Learned estimates of DFT results for known or invented materials (not first-principles results)

[ML-r2SCAN] lisitsynite (KSi2BO6): total (electronic + ionic) dielectric constant = 5.79
[ML-r²SCAN+rVV10 and PBEsol+U] TaPSe3S in C2/m: total (electronic + ionic) dielectric constant = 12.8
[ML-r2SCAN] Na2MgSn in P63/mmc: total (electronic + ionic) dielectric constant = 21.1
[ML-r²SCAN and r²SCAN+rVV10] Sr2P2Se6 in P21/c: total (electronic + ionic) dielectric constant = 9.4